Machine-learning estimates, not calculations

Formula, Symmetry, System, Method, Binding energy (positive if they attract) (Li_Hf(-1) + F_i(0) → Li_Hf–F_i(-1)) [eV]
monoclinic HfO2, P21/c, nearest-neighbour configuration of an extra F atom between lattice sites and Li at a site normally held by Hf, ML-estimated HSE06, 1.65